Estimated by a model fitted to DFT

Cmce Ga(100) on P-3m1 Er2O2Se(0001) / ML-r2SCAN+rVV10 (remark: this method failed a lab check: work of separation) / W_sep 0.8 J/m^2
Nb5Se4(100) on top of LaSb(100) / ML-r2SCAN+rVV10 / W_sep 0.4 J/m^2
Na(100) on top of GaSb(100) / ML-r2SCAN+rVV10 (remark: this method failed a lab check: work of separation) / W_sep 1.2 J/m^2
Ti3SiC2(0001) on top of ZrIr3(111) / ML-r2SCAN+rVV10 / W_sep 4.9 J/m^2
Nb5Te4(100) on top of BiAlO3(11-20) / ML-r2SCAN+rVV10 (remark: this method failed a lab check: work of separation) / W_sep 0.8 J/m^2
InGaSb2(100) [zincblende (110)] on top of TiO2(110) (P42/mnm) / ML-r2SCAN+rVV10 / W_sep 0.6 J/m^2
YbPd(111) on top of RuGa2(001) / ML-r2SCAN+rVV10 (remark: this method failed a lab check: work of separation) / W_sep 3.1 J/m^2
Ir2Si(010) on top of HoS(100) / ML-r2SCAN+rVV10 / W_sep 2.3 J/m^2